Ga2Au2Sr (space group P4/nmm); ML-r2SCAN; mean phonon frequency: 106 cm-1
scandium arsenide (space group P63mc); ML-r²SCAN+rVV10; mean phonon frequency: 185 cm-1